amorphous Al50Si31Sc19 oxide / ML-r2SCAN (remark: a learned potential made the glass) / predicted bandgap with tail states: 4.30 eV